Rough figures, taken from calculations and perturbed at random

α-quartz SiO2, gallium–nitrogen defect pair (Ga_Si–N_O)
functional: approximate HSE06
binding energy (positive if they attract) (between neutral defects): 1.27 eV

α-Al2O3, calcium–germanium defect pair (Ca_Al–Ge_Al)
functional: approximate HSE06
binding energy (positive if they attract) (Ca_Al(-1) + Ge_Al(+1) → Ca_Al–Ge_Al(0)): 0.69 eV

h-BN (P6_3/mmc, hexagonal), oxygen–vacancy defect pair (O_N–V_N)
functional: approximate HSE06
remark: O_N–v_N(+1) has rearranged away from the named sites; O_N–v_N can rearrange into a lower defect
binding energy (positive if they attract) (O_N(+1) + v_N(0) → O_N–v_N(+1)): 0.28 eV

monoclinic HfO2, diffusion of interstitial zirconium, q=+4
functional: approximate r²SCAN
migration barrier (along [1 0 0]): 2.68 eV

monoclinic ordered Hf0.5Zr0.5O2 (Pc, monoclinic), lanthanum–vacancy defect pair (La_Zr–V_O), chemically ordered alloy
functional: approximate HSE06
binding energy (positive if they attract) (La_Zr(-1) + v_O(-2) → La_Zr–v_O(-3)): 0.56 eV

4H-SiC, titanium–vacancy defect pair (Ti_Si–V_Si)
functional: approximate HSE06
remark: Ti_Si–v_Si(0) can rearrange into a lower defect; Ti_Si–v_Si(-1) can rearrange into a lower defect; Ti_Si–v_Si can rearrange into a lower defect
transition level above valence band (0/-1): 0.98 eV

β-Si3N4, germanium–vacancy defect pair (Ge_Si–V_Si)
functional: approximate HSE06
remark: Ge_Si–v_Si(-4) may not be converged; Ge_Si–v_Si can rearrange into a lower defect
transition level above valence band (-2/-4): 3.03 eV

zinc-blende GaAs (F-43m), Cu on Ga's site next to Mg on Ga's site
functional: approximate HSE06
transition level above valence band (-1/-2): 0.65 eV